{"compound": "tetragonal DyCuOSe", "space_group": "P4/nmm", "method": "ML-r²SCAN", "m*_pol (electron) [m_0]": 0.32}
{"compound": "tetragonal Hf2Mo2MnZnSi2", "space_group": "I4/m", "method": "ML-r²SCAN", "N(EF) [per eV per atom]": 0.43}